Estimated by a model fitted to DFT

crystal	space group	case	functional	remark	result
wurtzite AlN	-	defect pair of a substitutional Cd impurity at the Al site and a substitutional Si impurity at the N site	surrogate DFT-HSE06	-	E$_{bind}$ (positive = bound) for Cd$_{\mathrm{Al}}$ (q = -1) + Si$_{\mathrm{N}}$ (q = 0) ⇌ (Cd$_{\mathrm{Al}}$-Si$_{\mathrm{N}}$) (q = -1) 0.5 eV
monoclinic HfO2	P21/c	Fe on Hf's site next to Sn on Hf's site	surrogate DFT-HSE06	-	E$_{bind}$ (positive = bound) for Fermi energy at the conduction band edge -0.58 eV
quartz (SiO$_2$)	P3$_2$21	defect pair of a substitutional Li impurity at the Si site and a Li interstitial	ML-estimated DFT-HSE06	-	E$_{bind}$ (positive = bound) for Li$_{\mathrm{Si}}$ (q = -3) + Li$_{\mathrm{i}}$ (q = +1) ⇌ (Li$_{\mathrm{Si}}$-Li$_{\mathrm{i}}$) (q = -2) 3.65 eV
4H-SiC	P6$_3$mc	defect pair of a substitutional Bi impurity at the C site and a substitutional Fe impurity at the Si site	surrogate DFT-HSE06	-	E$_{bind}$ (positive = bound) for Fermi energy at mid-gap 1.23 eV
hafnium zirconium oxide (HfZrO$_4$)	Pc	defect pair of a substitutional K impurity at the Zr site and a Fe interstitial, atomically ordered alloy	ML-estimated DFT-HSE06	-	E$_{bind}$ (positive = bound) for Fermi level at the host's own trapped hole's level -0.39 eV
α-Al2O3	R-3c	Lu on Al's site next to Ta on Al's site	surrogate DFT-HSE06	-	E$_{bind}$ (positive = bound) for Lu$_{\mathrm{Al}}$ (q = 0) + Ta$_{\mathrm{Al}}$ (q = -1) ⇌ (Lu$_{\mathrm{Al}}$-Ta$_{\mathrm{Al}}$) (q = -1) 0.75 eV
HfSiO4	I41/amd	Sb on Hf's site next to a vacancy of O	ML-estimated DFT-HSE06	shallow levels aren't counted	charge-state transition level (3+/1+) referenced to the VBM 2.25 eV
monoclinic ZrO2	P21/c	P on O's site next to interstitial H	ML-predicted DFT-HSE06	shallow levels aren't counted	charge-state transition level (6+/4+) referenced to the VBM 1.99 eV